A machine-learned model estimated all of the following values to approximate the stated functional; they are not calculations or measurements. Some random noise has been added.

What does ML-estimated HSE06 give for the neutral complex binding energy of the first-neighbour pair formed by Ru on the W sublattice and the Ni interstitial in WSe2 (P63/mmc)? 0.8 eV.
With ML-estimated r2SCAN, the bulk-to-interface transfer energy (dopant energy at the best interface site minus that in the semiconductor) for Be occupying one Si site at the interface of Si(110) with an overlayer of WGe2 (remark: an idealized interface) is -1.1 eV.
The short answer is that the ML-estimated HSE06 vacancy-dopant cluster binding energy (amount by which the neutral cluster lies below all its isolated neutral parts) for a vacant site bordered by two Bi and two S in substitutional positions in germanium is 7.4 eV.
Here the interfacial segregation energy (energy at the preferred interface site, taking the semiconductor interior as zero) for the HfGe (FeB type)/SiGe(001) heterointerface hosting Sb occupying one Si site (remark: an idealized interface) is given by ML-estimated r2SCAN as -0.87 eV.
The predicted interstitial binding energy (relative to the existing neutral cluster and a distant neutral interstitial, positive if bound) for Si containing an extra Ti atom between lattice sites attached to a cluster of three S substituted next to a vacancy, using ML-estimated HSE06, is 1.53 eV.
For the relaxed work of separation (cost per unit area of detaching the film, with the impurity on the more favourable face) for the Ag(111)/W2C(101) (ζ-Fe2N structure) interface after the addition of 3/4 ML of N (remark: not checked against measurements), the ML-estimated r2SCAN value is 0.77 J/m2.
The work of adhesion (energy per area to part the interface into relaxed surfaces, leaving the impurity where the energy is lower) obtained with ML-estimated r2SCAN+rVV10 for Ag(111) on PdCoO2(01-12) (delafossite structure) with 4.6e14 S atoms per square centimetre trapped beneath the film (remark: this method has passed no lab check, and failed one on pairs that react) is 1.2 J/m².
If ML-estimated HSE06 is used for a monovacancy with three C and one Sn substituted in its first shell in silicon, the resulting total association energy (energy released when the vacancy and all dopants come together, all species neutral) is 1.9 eV.
For a layer of Cr(110) on a substrate of rock salt-type NbN(001) with 1.7 C atoms per square nanometre sandwiched between them (remark: this method has passed no lab check, and failed one on pairs that react), the relaxed film-substrate work of separation at the ML-estimated r2SCAN+rVV10 level of theory is about 2.55 J/m².
Within ML-estimated HSE06, the pair binding energy (neutral charge states, negative if unbound) for a single P atom replacing Ge paired with one H atom in place of a host O atom at nearest-neighbour distance in rutile GeO2 comes to 1.7 eV.
Modelling Se substituting for Si and As on a host lattice site in adjacent positions in the Si lattice with ML-estimated HSE06, one finds that the neutral-pair binding energy is 0.8 eV.
For the total vacancy-dopant binding energy of a monovacancy with three N and one As substituted in its first shell in germanium (remark: all defects neutral), ML-estimated HSE06 yields 7.0 eV.
System: the Al interstitial at the buried interface of Ga-covered Si(110) (remark: an idealized interface); functional: ML-estimated r2SCAN; segregation energy (best interface site versus semiconductor bulk, negative values favour pile-up): about -2.9 eV.
Note that the ML-estimated HSE06 interstitial-to-cluster binding energy for an extra vanadium atom between lattice sites attached to a vacancy whose nearest neighbours include one Te in germanium (remark: all defects neutral) is about 3.21 eV.
At the ML-estimated r2SCAN+rVV10 level, the relaxed separation energy per unit area for Os(0001)/monoclinic tungsten trioxide-type WO3(001) with 1.3e15 O atoms per square centimetre between film and substrate (remark: this method failed a lab check: a work of adhesion's change between two substrates) is about 0.4 J/m².
In the ML-estimated r2SCAN description of Te substituting for Ge at the interface that Ge(110) forms with Rh (remark: an idealized interface), the dopant segregation energy (positive if the dopant prefers the semiconductor interior to every interface site) is -2.0 eV.
